Properties predicted by machine learning for possibly hypothetical materials (not simulated directly)

We ran ML-r²SCAN+rVV10 on amorphous Si61La20Al19 oxynitride with 51% N (remark: a learned potential made the glass) and found that its energy of formation from the elements is -2.19 eV/atom. When cubic PbSe(100) on cubic CeO₂(111) is calculated with ML-r²SCAN+rVV10 with HSE06 band edges, the VBO (PbSe − CeO₂) is 2.65 eV. When the (0001) surface of PbBO3 (R-3) (from the bulk band edges) is calculated with ML-HSE, the ionization potential is 5.70 eV. We ran ML-r²SCAN+rVV10 on a tetragonal HfSiS(001)/bcc Mo(110) stack, fit 3 (remark: this method failed a lab check) and found that its ideal work of separation (W_sep) is 2.19 J m-2. We ran ML-r²SCAN on the (101) surface of NiZrS2 (Pnma) and found that its vacuum work function is 4.45 eV. When the (001) ScSb₁₅Br₄₈ surface (Cm) is calculated with ML-r²SCAN+rVV10, the surface formation energy is 0.14 J m-2. When amorphous As36Ge19S31Se14 is calculated with ML-r²SCAN+rVV10 (remark: a learned potential made the glass), the density (d) is 3.80 g/cc. We ran ML-HSE on ScAlN2 (P21/c) (remark: without LO-TO splitting) and found that its highest Γ-point phonon frequency is 806 1/cm. When R-3m RbErS2(10-14) on P63/mmc BN(0001) is calculated with ML-r²SCAN+rVV10 with HSE06 band edges (remark: 4f levels left out), the VBO (RbErS₂ − BN) is 1.67 eV. When the Co/AlP(110) interface is calculated with ML-r²SCAN, the γ_int is 1.75 J m-2. When IrBiNb₅Ca₂O₁₃ (R3̄) is calculated with ML-r²SCAN, the shear modulus is 51 GPa. When Rh₂Ba₈O (C2/m) is calculated with ML-r²SCAN+rVV10, the E_form is -0.55 eV/atom. When Cu₂K₂Si₈O₁₉ (P2₁/m) is calculated with ML-HSE, the estimated E_gap is 4.67 eV. When CoZnSr₂O₄ (P3₁21) is calculated with ML-r²SCAN+U, the effective mass of holes is 11.2 m_e. When the (110) Cd₃Mg₂Se₅ surface (C2) is calculated with ML-r²SCAN, the surface formation energy is 0.43 J m-2. When the (221) Al₂SrGe₂O₈ surface (C2/c) is calculated with ML-r²SCAN+rVV10, the surface formation energy is 1.23 J m-2.